Estimated by a model fitted to DFT

Crystal	Symmetry	System	Method	Result
o-HfO2	Pca21	one Al atom in place of a host Hf atom immediately neighbouring the Li_Hf substitutional defect	ML-HSE06	binding energy when E_F lies at mid-gap -0.11 eV
4H-SiC	-	interstitial vanadium diffusion, q = 0	estimated r2SCAN	migration barrier 2.81 eV